Machine-learning estimates, not calculations

Formula & Case & Theory & Result \\
\hline
monoclinic HfO2 & Te on O's site next to Zr on Hf's site & ML-HSE06 & complex binding energy for total charge -2 0.55 eV \\
4H-SiC & substitutional Sb on the C sublattice beside a Be_Si substitution & ML-HSE06 & stabilization energy of the pair in Be_Si(-1) + Sb_C(+1) → Be_Si–Sb_C(0) 2.47 eV \\